{"formula": "a-SiO2/a-HfO2 (oxide layer: 75% W + 25% Sc)", "xc": "ML-r2SCAN meta-GGA", "remark": "a learned potential made the glass; this method failed a lab check; the HfO2 is largely crystalline", "threshold voltage shift ΔVth [V]": -0.156}
{"formula": "Sr3NiSb2O9", "sg": "P-3m1, No. 164", "xc": "ML-HSE06 hybrid DFT", "ε∞": 3.88}